Learned estimates of DFT results for possibly hypothetical materials (not calculations):

Calculations on Rb2Li3GaO4 (Ibam) with ML-r2SCAN meta-GGA yield an ε(0) of 9.4.

With ML-r2SCAN meta-GGA, we obtain for Mn4La6O19 (Imm2, No. 44) an ε(0) of 24.2.

Calculations on CsRhGeSeS3 (R-3, No. 148) with ML-r2SCAN, with PBEsol+U's ε∞ yield an ε(0) of 9.4.

With ML-r2SCAN meta-GGA, we obtain for CuSiSeS (P-1, No. 2) an ε(0) of 8.6.